{"compound": "SrHf0.75Sn0.25O3/YLuO3 heterostructure, pseudomorphic on SrSn0.5Ti0.5O3(001)", "method": "an ML model of a dielectric-dependent hybrid+SOC", "remark": "this method failed a lab check", "valence band offset ΔE_v (positive if lower in YLuO3) [eV]": -1.06}